The ML-estimated thermal conductivity of Zn0.94Be0.06SiP2 lies near 0.45 W/(cm K).
Inset: SbPdSi; ML-estimated total thermal conductivity = 15 W m⁻¹ K⁻¹.
monoclinic CdAs2S4 (C2/m, no. 12) shows an ML-estimated room-temperature thermal conductivity of around 0.82 W m⁻¹ K⁻¹.
entry: InTe0.594Se0.396 | ML-estimated coefficient of thermal conductivity | 20 W/(m K)
OK so In3LiSe2Te4Tl2 has an ML-estimated room-temperature thermal conductivity of 0.157 W/m·K.
For the model, AlPrI gets an ML-estimated room-temperature thermal conductivity of 5.4 W/(m K).
The ML-estimated total thermal conductivity of AlGaS2 is roughly 6.8 W/(m K).
Subject: orthorhombic CuTb2BaO5 (Pnma, no. 62) ML-estimated room-temperature thermal conductivity
Hi, the value is 2.01 W/m·K.
<!-- Rh2MgS4 ML-estimated room-temperature thermal conductivity: 4.49 W/(m K) -->
The ML-estimated thermal conductivity of FeAg4Ge2S7 is close to 0.79 W/(m K).
yeah TiNi2.7Ge0.3 has an ML-estimated room-temperature thermal conductivity of 0.82 W/(cm K)
The ML-estimated thermal conductivity of Gd3Al5Si3O18 is 14.0 W/m·K (room temperature).
Thanks — so PtNb2Se6 has an ML-estimated total thermal conductivity of 4.26 W/(m K), right?